Read every value below as a machine-learned estimate of what the stated method would give, not as a calculation or measurement. Some random noise has been added.

Within surrogate HSE06, the pairwise binding energy for a pair of adjacent defects in anatase TiO2 comprising vanadium occupying one Ti site and C substituting for O (remark: all defects neutral) comes to 3.5 eV.
Applied to TaN(110) (rock salt structure) coated with W(110), with 0.67 ML of P at the boundary (remark: this method has passed no lab check, and failed one on pairs that react), surrogate r2SCAN+rVV10 gives the relaxed separation energy per unit area as 3.2 J/m2.
Using surrogate r2SCAN, we find that the dopant segregation energy for a single P atom replacing Si in the interfacial region of YSi (CrB type)/SiGe(001) (remark: an idealized interface) is -2.00 eV.
With surrogate HSE06, the binding energy (separated minus paired, all defects neutral) for one H atom in place of a host N atom immediately neighbouring vanadium substituting for Si in Si3N4 is 3.6 eV.
Surrogate HSE06 neutral-interstitial binding energy for the W interstitial held at a single ZnV defect in Si: 2.8 eV.
Checked the surrogate HSE06 defect binding energy (pair and separate parts all uncharged, positive means bound) for the nearest-neighbour configuration of the Y_Sc substitutional defect and W on the Sc sublattice in Sc2O3 and got about 0.6 eV.
Entry for one In atom in place of a host Si atom at an interface site in the amorphous Al0.6Ti0.4O1.7/Si(001) stack (remark: an idealized interface; a learned potential made the glass): surrogate r2SCAN segregation energy per atom (most stable interface position minus a position inside the semiconductor) = 0.3 eV.
With the surrogate r2SCAN functional, the segregation energy (negative when the best interface site is more stable than a site inside the semiconductor) for an extra B atom between lattice sites at the boundary between SiGe(110) and a film of TaB2 (remark: an idealized interface) works out to -3.1 eV.
